Surrogate-model predictions

polar orthorhombic HfO2, nearest-neighbour pair of a single W atom replacing Hf and substitutional K on the Hf site
functional: ML-predicted HSE06
remark: shallow levels aren't counted
transition level above valence band (-4/-6): 5.55 eV